Estimates for ideal, clean interfaces

| Crystal | Functional | Remark | Work of separation [J/m²] |
|---|---|---|---|
| TiAl(110)/RbCl(100) junction | ML-r²SCAN+rVV10 | this method failed a lab check: work of separation | 0.28 |
| δ-NbN(100)/PbSe(110) junction | ML-r²SCAN+rVV10 | this method failed a lab check: work of separation | 1.06 |
| IrO2(100)/La2Zr2O7(110) junction | ML-r²SCAN+rVV10 | this method failed a lab check: work of separation | 1.48 |
| AlB2-type YSi2(11-20)/LaCd(110) junction | ML-r²SCAN+rVV10 | - | 2.01 |